{"formula": "Pa3InP6O24", "sg": "Amm2", "case": "neutral vacancy on the Pa sublattice, protactinium-rich environment", "xc": "ML-r2SCAN meta-GGA", "formation energy [eV]": 16.49}
{"formula": "MgRh2O4", "sg": "Fd-3m", "xc": "ML-r2SCAN+U", "shear modulus [GPa]": 57}
{"formula": "InAsP (P fraction 0.25)–InGaAs (In fraction 0.25) heterointerface, (001) orientation, at the in-plane lattice constant of Zn0.625Cd0.375Se", "xc": "ML-HSE06+SOC", "remark": "this method failed a lab check", "hole barrier from the first layer into the second [eV]": 0.04}
{"formula": "NaMn3CrTe5", "sg": "Ama2", "case": "300 K", "xc": "ML-r2SCAN+rVV10", "isotopically pure lattice thermal conductivity [W/(m K)]": 0.78}
{"formula": "TiZn", "sg": "Pm-3m", "case": "(221) surface", "xc": "an ML model of the study of adsorption in HSE06 (starting from r2SCAN+rVV10's structures)", "adsorption energy of H by HSE06 [eV]": -1.12}
{"formula": "Ta4Ti3Ni11H9", "sg": "F-43m", "xc": "ML-r2SCAN meta-GGA", "phonon-limited resistivity at 300 K [μΩ cm]": 78}
{"formula": "La2P4O13", "sg": "C2/c", "case": "(100) surface", "xc": "ML-r2SCAN meta-GGA", "ionization energy [eV]": 7.61}
{"formula": "scandium trialuminide (100) [Pm-3m] on an Y3GaO6 (110) [Cmc21] substrate", "xc": "ML-r2SCAN+rVV10 with HSE06 band edges", "remark": "this method failed a lab check", "electron barrier [eV]": 1.35}
{"formula": "BaTe3", "sg": "P-421m", "case": "Si-for-Te substitution", "xc": "ML-r2SCAN+rVV10 with HSE06 band edges", "remark": "further charges may be stable", "transition level above valence band (+1/0) [eV]": 0.40}
{"formula": "ZrNi2Ga–diamond (110) interface", "xc": "ML-r2SCAN with HSE06 band edges", "remark": "this method failed a lab check", "electron barrier [eV]": 4.27}
{"formula": "gallium nitride channel with an amorphous Tb0.7Ba0.3O0.98N0.25 dielectric", "xc": "ML-r2SCAN with hybrid band edges", "remark": "a learned potential made the glass; this method failed a lab check; 4f levels left out", "electron barrier [eV]": 0.77}
{"formula": "SrMnS2", "sg": "Imm2", "case": "temperature: 300", "xc": "ML-r2SCAN meta-GGA", "mean lattice thermal conductivity with one isotope of each element at 300 K by the Boltzmann equation in r2SCAN [W/(m K)]": 2.06}